According to ML-r2SCAN with HSE06 band edges, Ge on Zn's site in Zn8TeSe7 (F-43m) (in the growth that favours it most) (remark: further charges may be stable) has a formation energy for EF in the middle of the band gap of 1.21 eV.

According to an ML model of the study of a defect (r2SCAN, against HSE06's band edges, with one trapped carrier's self-interaction removed), N incorporated on the S sublattice in NaLiSb2S4 (C2, no. 5) (remark: further charges may be stable) has a ΔHf of the defect at EF = E_VBM + Eg/2 in its most favorable growth limit of 2.38 eV.

At the ML-r2SCAN with HSE06 band edges level, As incorporated on the Se sublattice in Cu2CdGeSe2S2 (Fmm2, no. 42) (in the growth regime where the defect forms most readily) (remark: further charges may be stable) shows a formation energy for EF in the middle of the band gap of 0.98 eV.

At the ML-r2SCAN+rVV10 with HSE06 band edges level, Pd incorporated on the Si sublattice in Cu2CdSiTe4 (I-42m, no. 121) (in the growth regime where the defect forms most readily) (remark: further charges may be stable) shows a formation energy for EF in the middle of the band gap of 1.66 eV.

According to an ML model of the study of a defect (r2SCAN, against HSE06's band edges), interstitial H in Na8TiSb4 (Fd-3m) (remark: further charges may be stable) has a ΔHf of the defect at EF = E_VBM + Eg/2 in its most favorable growth limit of 1.21 eV.

According to an ML model of the study of a defect (r2SCAN, against HSE06's band edges), Sb on Ga's site in Ag2Ga2SeS3 (C2) (remark: further charges may be stable) has a ΔHf of the defect at EF = E_VBM + Eg/2 in its most favorable growth limit of 1.20 eV.

At the ML-r2SCAN with HSE06 band edges level, Se incorporated on the P sublattice in BaPt2P3 (P2_1/c, no. 14) (in the growth regime where the defect forms most readily) (remark: further charges may be stable) shows a formation energy for EF in the middle of the band gap of 1.30 eV.

At the ML-r2SCAN with HSE06 band edges level, N incorporated on the O sublattice in BaSr7Te6O24 (P6_3/mmc, no. 194) (in the growth regime where the defect forms most readily) (remark: further charges may be stable) shows a formation energy for EF in the middle of the band gap of 3.83 eV.

According to ML-r2SCAN with HSE06 band edges, F incorporated on the O sublattice in BaCa23Zr4O32 (Cmmm, no. 65) (in the growth regime where the defect forms most readily) (remark: further charges may be stable) has a formation energy for EF in the middle of the band gap of -0.97 eV.

At the ML-r2SCAN+rVV10 with HSE06 band edges level, F incorporated on the Se sublattice in Ba3InSe4Br (I4/mcm, no. 140) (in the growth regime where the defect forms most readily) (remark: further charges may be stable) shows a formation energy for EF in the middle of the band gap of 1.25 eV.

According to an ML model of the study of a defect (r2SCAN, against HSE06's band edges), substitutional Sb in Ge (Fd-3m, no. 227) (remark: further charges may be stable) has a ΔHf of the defect at EF = E_VBM + Eg/2 in its most favorable growth limit of 0.57 eV.

At the ML-r2SCAN+rVV10 with HSE06 band edges level, Ag vacancy in AgCuTiS3 (P21/m) (in the growth that favours it most) (remark: further charges may be stable) shows a formation energy for EF in the middle of the band gap of -0.07 eV.

At the ML model of the study of a defect (r2SCAN, against HSE06's band edges) level, Cr incorporated on the Ga sublattice in CuAl2GaTe4 (I-42m, no. 121) (remark: further charges may be stable) shows a ΔHf of the defect at EF = E_VBM + Eg/2 in its most favorable growth limit of 1.08 eV.

According to ML-r2SCAN+rVV10 with HSE06 band edges, the Al vacancy in AlAgSn2As4 (I-4, no. 82) (in the growth regime where the defect forms most readily) (remark: further charges may be stable) has a formation energy for EF in the middle of the band gap of 1.76 eV.

According to ML-r2SCAN with HSE06 band edges, Pt incorporated on the O sublattice in tri-α-PbO2-type ZnTa2O6 (in the growth regime where the defect forms most readily) (remark: further charges may be stable) has a formation energy for EF in the middle of the band gap of 2.19 eV.

At the ML-r2SCAN with HSE06 band edges level, Mn incorporated on the In sublattice in LiIn4AlS8 (C2, no. 5) (in the growth regime where the defect forms most readily) (remark: further charges may be stable) shows a formation energy for EF in the middle of the band gap of 0.50 eV.

According to an ML model of the study of a defect (r2SCAN, against HSE06's band edges), interstitial Pd in CdGeAs2 (I-42d) (remark: further charges may be stable) has a ΔHf of the defect at EF = E_VBM + Eg/2 in its most favorable growth limit of 1.58 eV.

According to ML-r2SCAN with HSE06 band edges, a W interstitial in SrWO4 (I4_1/a, no. 88) (in the growth regime where the defect forms most readily) (remark: further charges may be stable) has a formation energy for EF in the middle of the band gap of 3.09 eV.

At the ML model of the study of a defect (r2SCAN, against HSE06's band edges) level, H in an interstitial position in Sr2BeO3 (P-3m1, no. 164) (remark: further charges may be stable) shows a ΔHf of the defect at EF = E_VBM + Eg/2 in its most favorable growth limit of 0.84 eV.

At the ML-r2SCAN with HSE06 band edges level, Co on Al's site in Ca3Al2N4 (P212121) (in the growth that favours it most) (remark: further charges may be stable) shows a formation energy for EF in the middle of the band gap of 1.46 eV.

At the ML-r2SCAN with HSE06 band edges level, P incorporated on the Ge sublattice in RuGe (P2_13, no. 198) (in the growth regime where the defect forms most readily) (remark: further charges may be stable) shows a formation energy for EF in the middle of the band gap of 0.46 eV.

According to ML-r2SCAN+rVV10 with HSE06 band edges, vanadium incorporated on the La sublattice in LaPS4 (I4_1/acd, no. 142) (in the growth regime where the defect forms most readily) (remark: further charges may be stable) has a formation energy for EF in the middle of the band gap of 1.38 eV.

At the ML-r2SCAN with HSE06 band edges level, Fe in an interstitial position in Ba2Mg3F10 (C2/m, no. 12) (in the growth regime where the defect forms most readily) (remark: further charges may be stable) shows a formation energy for EF in the middle of the band gap of 2.44 eV.

At the ML-r2SCAN with HSE06 band edges level, F on O's site in Sm2MgHfO6 (P21/c) (in the growth that favours it most) (remark: further charges may be stable) shows a formation energy for EF in the middle of the band gap of -0.86 eV.